Estimates, from a fitted model

# ML-estimated band-gap energy [electron volts]; ML-estimated heat conductivity [W/(cm K)]; ML-estimated formation enthalpy [eV/atom]
Cs₁₀K₄Zn₂Si₂Se₁₃: 2.87, 0.00396, -1.30
Ba₆Li₀.₀₄Na₁.₉₆Mn₂Cr₂O₁₇: 1.51, 0.0141, -2.54
Li2CeSb2: 0.46, 0.0258, -0.94
Ca₃La₆O₁₈S₃Sb₂: 3.51, 0.0137, -2.92
Ge₀.₆MnO₃Si₀.₄: 4.10, 0.0275, -2.34
In₀.₉₈Ga₀.₀₂As: 0.42, 0.144, -0.29
In₀.₉₉B₀.₀₁P: 1.34, 0.303, -0.34
SrHgGeS₄: 3.01, 0.0076, -0.99
BaNa3O4: 3.08, 0.0181, -1.71
FeAs₁.₉Se₀.₁: 0.18, 0.057, -0.28
Ba4Y2Al2FeS11: 1.77, 0.0099, -2.04
NaYb₀.₅Tb₀.₅P₂S₆: 1.99, 0.0121, -1.09
SnSe₀.₇₉S₀.₂₁ (Pnma, No. 62): 0.91, 0.0117, -0.47
SnTe₂H₂₀C₈Cl₄: 2.79, 0.0142, -0.17
Zr₀.₈₄Si₀.₁₆SnSe₃: 1.06, 0.0085, -0.97
BiFe₀.₈Cr₀.₂O₃: 2.19, 0.0219, -1.54